Estimated by a model fitted to DFT

estimated HSE06 predicts that N on the O sublattice directly beside one Be atom in place of a host Hf atom in monoclinic HfO2 has a charge-conserving binding energy for Be_Hf(0) + N_O(+2) → Be_Hf–N_O(+2) of 4.38 eV.